At the ML-r²SCAN+rVV10 level, AsLa₅Te₈ (I4̄) shows a m_e* of 0.56 m₀.
According to ML-r²SCAN+rVV10, HK₃Po (Pm3̄m) has a m_e* of 0.41 m₀.
At the ML-r²SCAN+rVV10 level, CdFeSe2As4 (I-4) shows a m_e* of 0.71 m₀.
According to ML-r²SCAN+rVV10, CsSmTe₂ (R3̄m) has a m_e* of 0.46 m₀.